the Sr-Cu-Au compound Sr2CuAu2 (C2/m) was studied in ML-r2SCAN, quasi-harmonic to first order, where its mean linear thermal expansion coefficient at room temperature from r2SCAN equals 17.3 ppm/K. Within ML-r2SCAN, quasi-harmonic to first order, Y2WO6 (P212121) is found to have a mean linear thermal expansion coefficient at room temperature from r2SCAN of 7.3 ppm/K. Within ML-r2SCAN, quasi-harmonic to first order, Be6SiO8 (P-42m) is found to have a mean linear thermal expansion coefficient at room temperature from r2SCAN of 4.6 ppm/K. Within ML-r2SCAN meta-GGA, LuPd2O4 (lutetium palladium oxide) (I4_1/a) is found to have a mean linear CTE at room temperature of 7.9 ppm/K. Within ML-r2SCAN meta-GGA, TiY2C3 (titanium yttrium carbide) (Immm) is found to have a mean linear CTE at room temperature of 7.0 ppm/K. Within ML-r2SCAN+U, Mg4ZnNiW2O12 (P2_1/c) is found to have a mean linear CTE at room temperature of 9.1 ppm/K. Within ML-r2SCAN, quasi-harmonic to first order, LaCoSO6 (P6_322) is found to have a mean linear thermal expansion coefficient at room temperature from r2SCAN of 3.9 ppm/K. Within ML-r2SCAN meta-GGA, CoIn (Pmma) is found to have a mean linear CTE at room temperature of 16.9 ppm/K. C3H5N5O (P2_1/c) was studied in ML-r2SCAN, quasi-harmonic to first order, where its mean linear thermal expansion coefficient at room temperature from r2SCAN equals 22.9 ppm/K. Within ML-r2SCAN meta-GGA, ScSiTe (P4/nmm) is found to have a mean linear CTE at room temperature of 14.7 ppm/K. Within ML-r2SCAN, quasi-harmonic to first order, CaB2C16 (Cmmm) is found to have a mean linear thermal expansion coefficient at room temperature from r2SCAN of 2.9 ppm/K. TbLaO3 (C2/c) was studied in ML-r2SCAN meta-GGA, where its mean linear CTE at room temperature equals 7.4 ppm/K. Within ML-r2SCAN, quasi-harmonic to first order, CoBO3 (P6_322) is found to have a mean linear thermal expansion coefficient at room temperature from r2SCAN of 5.1 ppm/K. Ca2Eu3S6 (calcium europium sulfide) (Pm-3m) was studied in ML-r2SCAN, quasi-harmonic to first order, where its mean linear thermal expansion coefficient at room temperature from r2SCAN equals 13.5 ppm/K. Within ML-r2SCAN, quasi-harmonic to first order, Ti4AlGe3 (P63/mmc) is found to have a mean linear thermal expansion coefficient at room temperature from r2SCAN of 9.9 ppm/K. Co2Ge3Sb3Pd25 (Immm) was studied in ML-r2SCAN, quasi-harmonic to first order, where its mean linear thermal expansion coefficient at room temperature from r2SCAN equals 13.2 ppm/K. Within ML-r2SCAN meta-GGA, Sc2IrO6 (scandium iridium oxide) (P4_2/mnm) is found to have a mean linear CTE at room temperature of 4.2 ppm/K. Within ML-r2SCAN, quasi-harmonic to first order, Mg2MoO4 (magnesium molybdenum oxide) (Fd-3m) is found to have a mean linear thermal expansion coefficient at room temperature from r2SCAN of 5.0 ppm/K. Within ML-r2SCAN meta-GGA, Ti8Co21Ge3B6 (F222) is found to have a mean linear CTE at room temperature of 8.6 ppm/K. Cs2GeTe3 (C2/m) was studied in ML-r2SCAN+rVV10, quasi-harmonic to first order, where its mean linear thermal expansion coefficient at room temperature from r2SCAN equals 28.4 ppm/K. Within ML-r2SCAN meta-GGA, PtAs (platinum arsenide) (P6_3/mmc) is found to have a mean linear CTE at room temperature of 11.8 ppm/K. Within ML-r2SCAN meta-GGA, Ge7C8S (C2/c) is found to have a mean linear CTE at room temperature of 3.7 ppm/K. Bi5C3N (P6_3mc) was studied in ML-r2SCAN meta-GGA, where its mean linear CTE at room temperature equals 11.0 ppm/K. the Th-Os-Bi compound Th4OsBi3 (P2/c) was studied in ML-r2SCAN, quasi-harmonic to first order, where its mean linear thermal expansion coefficient at room temperature from r2SCAN equals 9.0 ppm/K. Within ML-r2SCAN+rVV10, K3LiPa2S6 (potassium lithium protactinium sulfide) (C2/m) is found to have a mean linear CTE at room temperature of 18.5 ppm/K. Within ML-r2SCAN, quasi-harmonic to first order, AlTaO3 (Pca21) is found to have a mean linear thermal expansion coefficient at room temperature from r2SCAN of 2.8 ppm/K. Within ML-r2SCAN meta-GGA, Bi3ScSi6O18 (R-3m) is found to have a mean linear CTE at room temperature of 1.8 ppm/K. Nd2GaBO6 (P-1) was studied in ML-r2SCAN, quasi-harmonic to first order, where its mean linear thermal expansion coefficient at room temperature from r2SCAN equals 8.4 ppm/K. Within ML-r2SCAN meta-GGA, Zr5AgSb3 (P63/mcm) is found to have a mean linear CTE at room temperature of 9.7 ppm/K. Zr2Ga4C5 (zirconium gallium carbide) (R-3m) was studied in ML-r2SCAN meta-GGA, where its mean linear CTE at room temperature equals 7.1 ppm/K. Within ML-r2SCAN meta-GGA, Zn4TeS3 (P-43m) is found to have a mean linear CTE at room temperature of 7.9 ppm/K. strontium pyroborate (Sr2B2O5) (P-1) was studied in ML-r2SCAN, quasi-harmonic to first order, where its mean linear thermal expansion coefficient at room temperature from r2SCAN equals 9.4 ppm/K.